# Output of a DFT surrogate for known or invented materials (not simulated directly)

[ML-DFT (r2SCAN)] Sc6Al5Cu [Immm]: ρλ figure of merit along the worst transport axis = 24.5 ×10⁻¹⁶ Ω m²